compound  method  remark  valence offset (film less substrate) [eV]
GdAlO3(100) [Pnma] on top of AlF3(01-12) [R-3c]  ML-r²SCAN+rVV10 with HSE06 band edges  4f levels left out  2.97